Throughout this document, values are a machine-learned model's estimates of what the named functional would produce, not calculations or measurements. Some random noise has been added.

The ML-DFT-HSE06 functional places the E$_{bind}$ (energy cost of separating the pair) for neutral pair from neutral constituents for $\mathrm{Re_{Al}}$-$\mathrm{Sb_{O}}$ in θ-Al$_{2}$O$_{3}$ (No. 12) at about 0.6 eV.
Next is a layer of TiN(001) on a substrate of WC-ended ζ-Fe2N-type W2C(110) with a sheet density of 3.8e14 O atoms per cm² sandwiched between them (remark: not checked against measurements), where ML-DFT-r2SCAN puts the separation energy per unit area (after relaxation, impurity kept on the side that minimizes the energy) at 1.3 J m⁻².
Modelling Cu(001)/Ta-ended aluminium diboride-type TaB2(0001) with 2.3 atoms of Al per square nanometre between film and substrate (remark: not checked against measurements) with ML-DFT-r2SCAN, one finds that the relaxed separation energy per unit area is 3.7 J m⁻².
Density functional theory with ML-DFT-HSE06 puts the binding energy (> 0 is attractive) for neutral pair from neutral constituents for the Pt_Si–Be_Ge pair in zinc-blende Si₀.₅Ge₀.₅ (F4̄3m, #216, atomically ordered alloy) at about 1.0 eV.
If you need the association energy (positive if bound) for neutral defects for the complex formed by Al-site Si and interstitial Li in θ-Al₂O₃ (C2/m), ML-DFT-HSE06 gives 0.45 eV.
The work of separation (relaxed, with the impurity staying on whichever surface gives the lower energy) that ML-DFT-r2SCAN assigns to Fe(110) bonded to Al-ended γ-LiAlO2-type LiAlO2(101) with H at a dose of 1.3e15 cm^-2 in between (remark: not checked against measurements) is about 0.92 J m⁻².
In the case of an extra Mn atom between lattice sites bound to a single GaV defect in diamond cubic Si (Fd-3m), the trap binding energy (last interstitial only, all species neutral, positive if trapped) from ML-DFT-HSE06 is about 3.0 eV.
For a system consisting of a N–Al defect pair (N_i–Al_i) in θ-Al2O3 (C2/m, no. 12), the ML-DFT-HSE06 binding energy (positive if they attract) (between neutral defects) is about 5.6 eV.
With ML-DFT-r2SCAN, the film-substrate work of separation (including relaxation, with the impurity remaining on the surface where it is more stable) for Nb(110)/HfO2(101) (tetragonal zirconia type) with a sheet density of 3.0e14 C atoms per cm² between film and substrate (remark: not checked against measurements) is about 1.58 J m⁻².
Based on ML-DFT-r2SCAN, the interface segregation energy for the Co_i defect at the interface that Si(110) forms with ScIr (remark: an idealized interface) is estimated at -1.6 eV.
For the sequential binding energy (energy with which the preformed neutral cluster holds one further neutral interstitial) of a single Ru interstitial held at a vacancy whose nearest neighbours include four P in diamond-cubic Ge (Fd-3m, No. 227), ML-DFT-HSE06 yields 3.85 eV.
Note that the ML-DFT-HSE06 binding energy E_b for neutral pair from neutral constituents (positive means attraction) for the Li–Pd complex (LiSn–PdSn) in rutile tin dioxide (P42/mnm) is 1.0 eV.
[ML-DFT-r2SCAN] The dopant segregation energy for substitutional Al in the interfacial region of ZrGe2 (C49)/SiGe(100) (remark: an idealized interface) is -1.0 eV.
In ML-DFT-r2SCAN, the relaxed work of separation associated with the Cu(111)/rutile-type MgF2(100) stack with 9.5e14 B atoms per square centimetre between the layers (remark: not checked against measurements) is about 0.1 J m⁻².
Result for the Sc5Sn3 (relaxed from COD 8104090)/Si(100) heterointerface hosting H at an interstitial site (remark: an idealized interface), ML-DFT-r2SCAN level, segregation energy (final minus initial energy as the dopant leaves the semiconductor interior for the best interface site): -2.0 eV.
Q: What is the ML-r2SCAN+rVV10 relaxed film-substrate work of separation for Ag(111) on tugarinovite-type MoO2(-101) with 0.87 ML of F trapped beneath the film (remark: this method has passed no lab check, and failed one on pairs that react)? A: 1.5 J m⁻².
The ML-r2SCAN+rVV10 prediction for the film-substrate work of separation (including relaxation, with the impurity remaining on the surface where it is more stable) of a layer of Co(0001) on a substrate of X2 oxyorthosilicate-type Y2SiO5(001) with F at a dose of 4.1e14 cm^-2 sandwiched between them (remark: this method failed a lab check: a work of adhesion's change between two substrates) is 1.2 J m⁻².
The ML-DFT-HSE06 value of the complex binding energy for neutral pair from neutral constituents (positive = bound) for the Co–Mn complex (Coᵢ–Mn_Si) in silicon (Si) is 2.1 eV.
